Rough figures, taken from calculations and perturbed at random.

Here the GB segregation free energy for Pd in Au at 750 K is given by approximate DFT (r2SCAN) as about 0.1 eV.
The approximate DFT (r2SCAN) data give the GB segregation free energy for Cl in Ru at 400 K as about -1.70 eV.
This section concerns Au in the Al matrix (T = 750 K), whose GB segregation free energy in approximate DFT (r2SCAN) is -0.35 eV.
The approximate DFT (r2SCAN) value of the GB segregation free energy for N in Mo at 750 K is -1.75 eV.
The entry for Ru in Pd at 800 K records the approximate DFT (r2SCAN) GB segregation free energy as about -0.12 eV.
The approximate DFT (r2SCAN) functional places the GB segregation free energy for Cl in the Ir matrix (T = 550 K) at -2.06 eV.
The GB segregation free energy obtained with approximate DFT (r2SCAN) for Li in Mo at 600 K is about -0.7 eV.
The entry for Nb in the Ta matrix (T = 900 K) records the approximate DFT (r2SCAN) GB segregation free energy as -0.14 eV.
Approximate DFT (r2SCAN) predicts the GB segregation free energy for Mg in the Ta matrix (T = 850 K) to be -0.40 eV.
